Properties predicted by machine learning (not first-principles results).

| Formula | Method | Electron barrier [eV] |
|---|---|---|
| Sn (100)–YOF (0001) (rhombohedral oxyfluoride type) interface | ML-r2SCAN+rVV10 with HSE06 band edges | 3.10 |
| Pt(111) on TiO2(110) (brookite structure) | ML-r2SCAN+rVV10 with HSE06 band edges | 0.83 |
| Tl (0001)–CaWO4 (001) (scheelite type) interface | ML-r2SCAN+rVV10 with HSE06 band edges | 0.81 |
| CuAu (101)–HfO2 (100) (polar orthorhombic hafnia structure) interface | ML-r2SCAN+rVV10 with HSE06 band edges | 2.03 |
| Hf(0001) on KBr(110) (rock salt structure) | ML-r2SCAN+rVV10 with HSE06 band edges | 1.23 |
| Ag (001)–Ga2O3 (11−20) (corundum structure) interface | ML-r2SCAN+rVV10 with HSE06 band edges | 0.55 |
| Fe (110)–Zr-terminated SrZrO3 (101) (orthorhombic perovskite type) interface | ML-r2SCAN+rVV10 with HSE06 band edges | 1.85 |
| Pb (111)–TiO2-terminated SrTiO3 (001) (cubic perovskite type) interface | ML-r2SCAN+rVV10 with HSE06 band edges | 0.28 |
| Sc (0001)–CaTiO3 (100) (orthorhombic perovskite type) interface | ML-r2SCAN+rVV10 with HSE06 band edges | -0.04 |
| RuAl (110)–CaMoO4 (112) (scheelite type) interface | ML-r2SCAN+rVV10 with HSE06 band edges | 0.72 |
| Os (0001)–Hf-terminated SrHfO3 (010) (orthorhombic perovskite type) interface | ML-r2SCAN+rVV10 with HSE06 band edges | 2.73 |
| Mo(110) on Ca-ended CaSnO3(010) (orthorhombic perovskite structure) | ML-r2SCAN+rVV10 with HSE06 band edges | 0.07 |
| Ce (001)–SnO2 (101) (rutile type) interface | ML-r2SCAN+rVV10 with HSE06 band edges | -0.47 |
| Pd (001)–LaOCl (001) (matlockite type) interface | ML-r2SCAN+rVV10 with HSE06 band edges | 2.13 |
| Rh (111)–HfGeO4 (001) (scheelite type) interface | ML-r2SCAN+rVV10 with HSE06 band edges | 2.33 |
| Ti (0001)–SiO2 (110) (rutile structure) interface | ML-r2SCAN+rVV10 with HSE06 band edges | 3.35 |
| Ce (111)–BN (110) (zinc blende structure) interface | ML-r2SCAN+rVV10 with HSE06 band edges | 2.87 |
| Cd (0001)–K-terminated KMgF3 (001) (cubic perovskite type) interface | ML-r2SCAN+rVV10 with HSE06 band edges | 4.78 |
| RuAl (110)–Si3N4 (0001) (β-silicon nitride structure) interface | ML-r2SCAN+rVV10 with HSE06 band edges | 3.86 |
| Al3Sc(111) on Sr-ended SrHfO3(010) (orthorhombic perovskite structure) | ML-r2SCAN+rVV10 with HSE06 band edges | 1.60 |
| Rh (111)–SnO2 (100) (rutile type) interface | ML-r2SCAN+rVV10 with HSE06 band edges | 0.20 |
| Pt3Sn (111)–YF3 (010) (β-YF3 type) interface | ML-r2SCAN+rVV10 with HSE06 band edges | 4.38 |
| Cu3Au(111) on HfSiO4(101) (zircon structure) | ML-r2SCAN+rVV10 with HSE06 band edges | 3.95 |
| CuPd (110)–In2O3 (0001) (corundum structure) interface | ML-r2SCAN+rVV10 with HSE06 band edges | 0.15 |
| CuAu (101)–ZrO2 (−111) (baddeleyite structure) interface | ML-r2SCAN+rVV10 with HSE06 band edges | 1.72 |
| Cu (001)–TiO2 (101) (anatase structure) interface | ML-r2SCAN+rVV10 with HSE06 band edges | 0.13 |
| Rh(111) on Sr2TiO4(001) (K2NiF4 structure) | ML-r2SCAN+rVV10 with HSE06 band edges | 1.08 |
| Cu3Au(111) on LaInO3(001) (orthorhombic perovskite structure) | ML-r2SCAN+rVV10 with HSE06 band edges | 1.77 |
| Mo(110) on SrMoO4(001) (scheelite structure) | ML-r2SCAN+rVV10 with HSE06 band edges | 0.80 |
| Ce (001)–ZnGa2O4 (001) (spinel type) interface | ML-r2SCAN+rVV10 with HSE06 band edges | 0.06 |
| TiAl (101)–AlPO4 (10−12) (berlinite type) interface | ML-r2SCAN+rVV10 with HSE06 band edges | 2.55 |
| Ta (110)–Y2SiO5 (001) (X2 oxyorthosilicate type) interface | ML-r2SCAN+rVV10 with HSE06 band edges | 2.47 |